Surrogate-model predictions

When SnO(001) [P4/nmm]/Cu2S(101) [P43212] is calculated with ML-estimated r²SCAN+rVV10, the work of separation is 0.6 J m-2.
We ran ML-estimated r²SCAN+rVV10 on Au(100) [Fm-3m]/Gd2BiO2(101) [I4/mmm] and found that its work of separation is 1.4 J m-2.
When Fm-3m Ca(111) on Fd-3m HfMo2(110) is calculated with ML-estimated r²SCAN+rVV10, the work of separation is 2.2 J m-2.
When Zr2InN(0001) [P63/mmc]/ZnO(0001)A [P63mc] is calculated with ML-estimated r²SCAN+rVV10 (remark: this method failed a lab check: work of separation), the work of separation is 4 J m-2.
When Pt(001) deposited on MgWO4(−111) (wolframite type) is calculated with ML-estimated r²SCAN+rVV10 (remark: this method failed a lab check: a work of adhesion's change between two substrates), the work of separation is 0.9 J m-2.
We ran ML-estimated r²SCAN+rVV10 on Os(0001) [P63/mmc]/Ar(111) [Fm-3m] (remark: this method failed a lab check: work of separation) and found that its work of separation is 0.2 J m-2.
We ran ML-estimated r²SCAN+rVV10 on Ta2B(001) [I4/mcm]/BaMg2Sb2(0001) [P-3m1] (remark: this method failed a lab check: work of separation) and found that its work of separation is 1.7 J m-2.
We ran ML-estimated r²SCAN+rVV10 on PrCd(111) [Pm-3m]/YbPd(111) [Pm-3m] and found that its work of separation is 2.6 J m-2.
When TiSi(001) [Pnma]/CdGeAs2(110) [I-42d] is calculated with ML-estimated r²SCAN+rVV10 (remark: this method failed a lab check: work of separation), the work of separation is 1.6 J m-2.
When VRh3(110) [Pm-3m]/Cu2SiSe3(010) [Cc] is calculated with ML-estimated r²SCAN+rVV10 (remark: this method failed a lab check: work of separation), the work of separation is 3.4 J m-2.
We ran ML-estimated r²SCAN+rVV10 on ZrRu(110) [Pm-3m]/RbSmSe2(10-14) [R-3m] (remark: this method failed a lab check: work of separation) and found that its work of separation is 1.5 J m-2.
When Im-3m Fe(110) on I4/mmm Dy2O2Te(102) is calculated with ML-estimated r²SCAN+rVV10 (remark: this method failed a lab check: work of separation), the work of separation is 1.6 J m-2.
We ran ML-estimated r²SCAN+rVV10 on Co2AlSi2(01-11) [P-3m1]/Pt2Si(100) [I4/mmm] and found that its work of separation is 3.1 J m-2.
We ran ML-estimated r²SCAN+rVV10 on MoSi2(101) [I4/mmm]/ThGe(100) [Fm-3m] and found that its work of separation is 2.5 J m-2.
We ran ML-estimated r²SCAN+rVV10 on IrGe(101) [Pnma]/KNdTe2(10-11) [R-3m] (remark: this method failed a lab check: work of separation) and found that its work of separation is 1 J m-2.
We ran ML-estimated r²SCAN+rVV10 on NbN(100) [Fm-3m]/NbSe3(10-1) [P21/m] and found that its work of separation is 0.9 J m-2.
When NbGe2(0001) [P6222]/TiAl3(101) [I4/mmm] is calculated with ML-estimated r²SCAN+rVV10, the work of separation is 3.3 J m-2.
We ran ML-estimated r²SCAN+rVV10 on AgMg(110) deposited on YTaO4(010) (M′-fergusonite type) (remark: this method failed a lab check: a work of adhesion's change between two substrates) and found that its work of separation is 0.8 J m-2.
We ran ML-estimated r²SCAN+rVV10 on TmAu(111) [Pm-3m]/W(111) [Im-3m] and found that its work of separation is 3.4 J m-2.
When ZrSiSe(001) [P4/nmm]/Sr4P2O(001) [I4/mmm] is calculated with ML-estimated r²SCAN+rVV10 (remark: this method failed a lab check: work of separation), the work of separation is 0.6 J m-2.
We ran ML-estimated r²SCAN+rVV10 on I4/mcm Zr2Ni(101) on P63/mmc ZrNi3(10-10) and found that its work of separation is 4.1 J m-2.
When V3Si(100) [Pm-3n]/TiO(20-1) [C2/m] is calculated with ML-estimated r²SCAN+rVV10, the work of separation is 2.8 J m-2.
We ran ML-estimated r²SCAN+rVV10 on MgAg(110) [Pm-3m]/Mo2B(001) [I4/mcm] and found that its work of separation is 2.9 J m-2.
We ran ML-estimated r²SCAN+rVV10 on Ba(110) deposited on Ta2B(101) (CuAl2 type) (remark: this method has passed no lab check, and failed one on pairs that react) and found that its work of separation is 1.9 J m-2.